Estimates, from a fitted model

# ML-estimated elastic constant C11 [GPa]; ML-estimated atomic volume Ω [Å³]; ML-estimated thermal conductivity [W/(m K)]; ML-estimated Debye temperature [K]
Dy0.06Y0.94 = 73, 33.1, 11, 232
NCl3 = 10, 25.0, 1.6, 160
Ca2TiO4 = 240, 12.30, 3.3, 612
FeH2 = 230, 6.18, 21, 640
EuI3 = 32, 39.8, 1.0, 116
Ta0.7Fe0.3 = 350, 15.88, 15, 306
Cs8Bi3PtAg3Cl22 = 41, 31.3, 0.36, 158
F = 6.3, 15.15, 2.3, 157